Surrogate-model predictions

At the ML-predicted r²SCAN+rVV10 level, hexagonal gallium nitride (10-10) with a platinum(111) overlayer (remark: this method failed a lab check: work of separation) shows a W_sep of 2.49 J/m^2.